Estimates for ideal, clean interfaces

P6/mmm ThNi2(10-11) on Fm-3m Rb2S(110); ML-r2SCAN+rVV10 (remark: this method failed a lab check: work of separation); work of separation W_sep 0.83 J/m²
P42/mnm Bi2MgO6(101) on Pmmn CrSBr(001); ML-r2SCAN+rVV10; work of separation W_sep 0.33 J/m²
hexagonal Cd(10-11) on top of cubic Al(110); ML-r2SCAN+rVV10; work of separation W_sep 1.39 J/m²
tetragonal NbAs(001) on top of tetragonal RuIn3(101); ML-r2SCAN+rVV10 (remark: this method failed a lab check: work of separation); work of separation W_sep 3.27 J/m²
cubic NdTe(100) on top of tetragonal FeNi(001); ML-r2SCAN+rVV10; work of separation W_sep 2.07 J/m²
Pm-3m SmRh(110) on Fm-3m NaCl(110); ML-r2SCAN+rVV10 (remark: this method failed a lab check: work of separation); work of separation W_sep 0.65 J/m²
orthorhombic V2C(110) on top of cubic TiC(100); ML-r2SCAN+rVV10; work of separation W_sep 3.58 J/m²
monoclinic Cu6Sn5(110) on top of cubic YH2(111); ML-r2SCAN+rVV10; work of separation W_sep 1.62 J/m²
P63/mmc K3P(0001) on P-3m1 PtS2(0001); ML-r2SCAN+rVV10; work of separation W_sep 0.64 J/m²
hexagonal Ti5Si3(0001) on top of cubic TbMg(100); ML-r2SCAN+rVV10; work of separation W_sep 2.71 J/m²
cubic Co2FeAl(110) on top of cubic ScAuSn(110); ML-r2SCAN+rVV10 (remark: this method failed a lab check: work of separation); work of separation W_sep 3.04 J/m²
cubic InAs(110) on top of rhombohedral RbTbSe2(10-14); ML-r2SCAN+rVV10; work of separation W_sep 0.42 J/m²
I4/mmm Ba2HfS4(001) on F-43m BAs(110); ML-r2SCAN+rVV10; work of separation W_sep 0.7 J/m²
cubic TbMg(100) on top of trigonal NiTe2(0001); ML-r2SCAN+rVV10; work of separation W_sep 2.71 J/m²
Ba(110) on Ti2N(101) (anti-rutile structure); ML-r2SCAN+rVV10 (remark: this method has passed no lab check, and failed one on pairs that react); work of separation W_sep 1.52 J/m²
cubic Mo3Al2C(110) on top of tetragonal TaP(001); ML-r2SCAN+rVV10; work of separation W_sep 4.73 J/m²